Approximate values from a learned model for known or invented materials (not calculations)

With ML-r2SCAN meta-GGA, we obtain for a-SnON (38.1 at.% Sn, 33.4 at.% O and 28.5 at.% N) (remark: a learned potential made the glass) a static dielectric constant of 21.7.
Calculations on a (2 1 1)-oriented Dy2Eu3Si3 surface (P4/mmm) with ML-RPBE yield an adsorption energy of O by RPBE of -2.77 eV.